Output of a DFT surrogate for known or invented materials (not calculations).

ML-r²SCAN+rVV10 with HSE06 band edges gives Ba2Sb2O5(10-1) (P21/c) covered by BaF2(111) a valence band lineup (BaF2 measured from Ba2Sb2O5) of -4.10 eV. ML-r²SCAN+rVV10 with HSE06 band edges predicts that Ba2ZnAs2(010) covered by Lu2Ti2O7(110) has a valence band lineup (Lu2Ti2O7 measured from Ba2ZnAs2) of -3.64 eV. ML-r²SCAN+rVV10 with HSE06 band edges gives YPO4(100) covered by BeTe(110) a valence band lineup (BeTe measured from YPO4) of 4.41 eV. ML-r²SCAN+rVV10 with HSE06 band edges gives Cu2CdSnTe4(101) covered by Zn3Mo2O9(001) a valence band lineup (Zn3Mo2O9 measured from Cu2CdSnTe4) of -2.54 eV. ML-r²SCAN+rVV10 with HSE06 band edges gives CaF2(110) covered by CuScO2(11-20), lattice match 2 a valence band lineup (CuScO2 measured from CaF2) of 4.81 eV. ML-r²SCAN+rVV10 with HSE06 band edges gives InP(111)B covered by GeS2(001), lattice match 2 a valence band lineup (GeS2 measured from InP) of -2.04 eV. ML-r²SCAN+rVV10 with HSE06 band edges gives F-43m ZnS(100) on P63/m Ba4Ta2O9(0001) a valence band lineup (ZnS measured from Ba4Ta2O9) of 1.39 eV. ML-r²SCAN+rVV10 with HSE06 band edges gives P21/c As2S3(010) on F-43m SiC(110) a valence band lineup (As2S3 measured from SiC) of 0.48 eV. ML-r²SCAN+rVV10 with HSE06 band edges gives BeSe(110) covered by Ta3N5(110) a valence band lineup (Ta3N5 measured from BeSe) of -0.94 eV. ML-r²SCAN+rVV10 with HSE06 band edges gives La2Hf2O7(110) covered by PbS(100) a valence band lineup (PbS measured from La2Hf2O7) of 2.66 eV. ML-r²SCAN+rVV10 with HSE06 band edges predicts that BaHBr(001) covered by IrP3(110) has a valence band lineup (IrP3 measured from BaHBr) of 2.54 eV. ML-r²SCAN+rVV10 with HSE06 band edges gives Cu2HgGeS4(001) covered by TiO2(110) (P42/mnm) a valence band lineup (TiO2 measured from Cu2HgGeS4) of -2.51 eV. ML-r²SCAN+rVV10 with HSE06 band edges gives R-3m Ba3V2O8(0001) on C2/m MnPS3(001) a valence band lineup (Ba3V2O8 measured from MnPS3) of 1.10 eV. ML-r²SCAN+rVV10 with HSE06 band edges predicts that Zn2SnO4(100) [spinel (110)] covered by Ca2Si(011), lattice match 2 has a valence band lineup (Ca2Si measured from Zn2SnO4) of 2.85 eV. ML-r²SCAN+rVV10 with HSE06 band edges predicts that CuGaS2(110) covered by Pb3O4(100) has a valence band lineup (Pb3O4 measured from CuGaS2) of -0.86 eV. ML-r²SCAN+rVV10 with HSE06 band edges predicts that Ag2ZnSiO4(010) covered by ScNbO4(010) has a valence band lineup (ScNbO4 measured from Ag2ZnSiO4) of -0.87 eV.